Machine-learning estimates, not calculations

Crystal & System & Functional & Remark & Result \\
\hline
4H-SiC & Al_Si-Au_C complex & ML-estimated HSE06 & - & pair binding energy (Al_Si(-1) + Au_C(+2) → Al_Si–Au_C(+1)) 1.64 eV \\
monoclinic HfO2 & Al on the Hf site next to substitutional As on the O sublattice & ML-predicted HSE06 & shallow levels aren't counted & ε(+4/+2) above the valence band maximum 2.06 eV \\